Estimated by a model fitted to DFT

| compound | functional | remark | result |
|---|---|---|---|
| V3Sb(110)/PrHg(110) | ML-r2SCAN+rVV10 | - | work of interfacial separation 2.91 J/m² |
| Ca3SiO(001)/CaF2(110) | ML-r2SCAN+rVV10 | - | work of interfacial separation 1.26 J/m² |
| I4/m Ta4N5(001) on P-31m CdAs2O6(10-12) | ML-r2SCAN+rVV10 | this method failed a lab check: work of separation | work of interfacial separation 2.37 J/m² |
| Pt(111)/Pd2Si(11-21) | ML-r2SCAN+rVV10 | - | work of interfacial separation 3.87 J/m² |
| PtSi(100)/SrGd2O4(100) | ML-r2SCAN+rVV10 | this method failed a lab check: work of separation | work of interfacial separation 1.8 J/m² |
| TaIr3(111)/Mg(10-10) | ML-r2SCAN+rVV10 | - | work of interfacial separation 3.05 J/m² |
| Ta2C(10-10)/Rb2P3(001) | ML-r2SCAN+rVV10 | this method failed a lab check: work of separation | work of interfacial separation 2.22 J/m² |
| I41/a BaMoO4(001) on P-3m1 CaMg2Sb2(0001) | ML-r2SCAN+rVV10 | - | work of interfacial separation 0.69 J/m² |
| Pnma SrHfO3(001) on P31c Si3N4(10-10) | ML-r2SCAN+rVV10 | - | work of interfacial separation 3.67 J/m² |
| CuPd(110) on Ti2N(101) (anti-rutile structure) | ML-r2SCAN+rVV10 | this method has passed no lab check, and failed one on pairs that react | work of separation (WoS) 3.47 J/m² |
| Os(0001)/ZnGa2O4(001) stack | ML-r2SCAN+rVV10 | this method failed a lab check: a work of adhesion's change between two substrates | work of separation (WoS) 1.39 J/m² |
| Pbcn Rh2O3(100) on R-3 ZnSnF6(01-12) | ML-r2SCAN+rVV10 | - | work of interfacial separation 0.94 J/m² |